# Machine-learning estimates for real and hypothetical materials

Compound & Space group & Method & Average volume per atom [Å³/atom] \\
\hline
Rb4Sn5O12 & P-1 & ML-HSE06 & 17 \\